Compound  Space group  System  Method  Remark  Result
junction between InAsSb (Sb fraction 0.125) and AlAsSb (Sb fraction 0.3125) on a (001) GaSb substrate  -  -  ML-HSE06 + SOC  this method failed a lab check  electron barrier from the first layer into the second 0.94 eV
amorphous Si74Ta26 oxynitride with 40% N  -  -  ML-r2SCAN+rVV10  a learned potential made the glass  formation energy -2.12 eV/atom
MgAl2GeN4(102)  I-42m  -  ML-r2SCAN+rVV10  -  ionization energy 5.23 eV
Al(110)–1L α-In2Se3 (tetrahedral In down) interface  -  -  ML-r2SCAN+rVV10 with HSE06 band edges  this method failed a lab check  electron barrier 0.15 eV
Li2YBiS4  P2/m  point defect F_Y, in the growth environment that most promotes this defect  ML-r2SCAN with HSE06 band edges  further charges may be stable  formation energy with Fermi level in mid gap 1.09 eV
Zn9GeS10  C2221  -  ML-r2SCAN+rVV10  -  energy of formation -0.86 eV/atom
Na6MgF8  R-3  -  ML-r2SCAN  without LO-TO splitting  top optical phonon 460 cm-1
In0.1875Al0.1875Ga0.625Sb/In0.8125Ga0.1875As0.5Sb0.5 on In0.6875Ga0.3125As(001)  -  -  ML-HSE06 + SOC  this method failed a lab check  hole barrier from the first layer into the second 0.18 eV
Ta(110)–1L antimonene interface  -  -  ML-r2SCAN+rVV10  -  unrelaxed work of separation 1.82 J/m²
KBaZnInO4  I-4  -  ML-r2SCAN  without LO-TO splitting  top optical phonon 617 cm-1
Sc2Te(100)  P4/nmm  -  ML-r2SCAN+rVV10  -  work function 3.39 eV
NaDy(CO3)2  Cc  -  ML-r2SCAN  -  electronic permittivity 2.72
Fm-3m InTe(100) on P2/c InNbO4(110)  -  -  ML-r2SCAN+rVV10 with HSE06 band edges  this method failed a lab check  electron barrier 1.32 eV
HgScAlSe4  I-4  -  ML-HSE06+D3  -  estimated band gap 2.60 eV
amorphous tantalum-silicon-nitrogen (19 at.% Ta, 29 at.% Si and 52 at.% N)  -  -  ML-r2SCAN  a learned potential made the glass; the modulus is about 15% above a fully relaxed glass's  Young's modulus 177 GPa
In  I4/mmm  single sulfur impurity atom  ML-r2SCAN  -  heat of solution from its element 0.11 eV
amorphous Si33.3La1.4O58.8N6.5  -  -  ML-r2SCAN  a learned potential made the glass  estimated gap with tail states 3.89 eV
amorphous Y22.2Si12.5Sc4.3O53.7N7.3  -  -  ML-r2SCAN  a learned potential made the glass  formation energy -3.27 eV/atom
Ca2Tb2O2Se3  C2/m  neutral point defect V_Ca, at the Ca-rich extreme  ML-r2SCAN  -  defect formation energy 7.10 eV
ordered Mg0.5Zn0.5S  Pca21  -  ML-r2SCAN  -  bulk modulus 67 GPa
Cs5CaZn2Sn2H6Ir  P21/c  -  ML-r2SCAN  -  mean electron mass 0.95 m_e
SrMnF4  R-3m  -  ML-r2SCAN+rVV10  -  energy of formation -3.56 eV/atom
Mo(100)–1L PdSe2 interface  -  -  ML-r2SCAN+rVV10  -  unrelaxed work of separation 5.46 J/m²
BiMnTeO6  P21/c  -  ML-r2SCANh  -  static permittivity 19.9
In2Te2S(101)  Cc  from the bulk band edges  ML-HSE06  -  ionization energy 6.08 eV
langbeinite-type K2Ca2(SO4)3  P213  -  ML-HSE06  -  estimated band gap 7.42 eV
CaSnF6(01-12) [R-3]/Ga3PO7(11-20) [R3m]  -  -  ML-r2SCAN+rVV10 with HSE06 band edges  -  valence offset (film less substrate) -2.52 eV
junction between Sr0.5Pb0.5SnO3 and SrSnO3 on a (001) PbSn0.75Ti0.25O3 substrate  -  -  an ML model of a dielectric-dependent hybrid + SOC  this method failed a lab check  electron barrier from the first layer into the second -0.18 eV
La2Pt4InAl3  P-4m2  -  ML-r2SCAN  -  plasma frequency 4.24 eV
Sr9Sc2Al4N12  C2/m  -  ML-HSE06  -  electronic permittivity 5.09
amorphous silicon-arsenic-antimony-sulfur (18 at.% Si, 26 at.% As, 10 at.% Sb and 46 at.% S)  -  -  an ML model of a learned potential  -  density 2.89 g/cm³
CaSnCl4  Cmcm  -  ML-r2SCAN  -  hole mass 1.23 m_e